Estimates for ideal, clean interfaces

estimated r²SCAN+rVV10 run on film of YGe (010) on Al (100) finished: ideal work of separation = 1.91 J/m2
estimated r²SCAN+rVV10 run on film of Li (100) on RuGe (100) (remark: this method failed a lab check: work of separation) finished: ideal work of separation = 2.31 J/m2
estimated r²SCAN+rVV10 run on film of Au (111) on Ti8C5 (01-12) finished: ideal work of separation = 2.79 J/m2
estimated r²SCAN+rVV10 run on film of YNi2 (111) on WSe2 (0001) (remark: this method failed a lab check: work of separation) finished: ideal work of separation = 1.43 J/m2
estimated r²SCAN+rVV10 run on Pbam Y4C5(110) on I4/mcm TlInTe2(110) (remark: this method failed a lab check: work of separation) finished: ideal work of separation = 1.48 J/m2
estimated r²SCAN+rVV10 run on R-3m SrSn2As2(0001) on Fd-3m LaRu2(100) finished: ideal work of separation = 1.88 J/m2
estimated r²SCAN+rVV10 run on film of TiW (110) [bcc (110)] on KErTe2 (10-14) (remark: this method failed a lab check: work of separation) finished: ideal work of separation = 1.52 J/m2
estimated r²SCAN+rVV10 run on film of TaB2 (0001) on NbBO4 (110) (remark: this method failed a lab check: work of separation) finished: ideal work of separation = 3.07 J/m2
estimated r²SCAN+rVV10 run on P6/mmm NbB2(0001) on I4/mcm Pt3Ge(101) finished: ideal work of separation = 5.05 J/m2
estimated r²SCAN+rVV10 run on film of Ac2O3 (0001) on BaGeO3 (001) finished: ideal work of separation = 0.91 J/m2
estimated r²SCAN+rVV10 run on film of TlBiTe2 (10-14) on YNiSb (100) finished: ideal work of separation = 1.59 J/m2
estimated r²SCAN+rVV10 run on film of TbHg (111) on ErMg (111) finished: ideal work of separation = 3.05 J/m2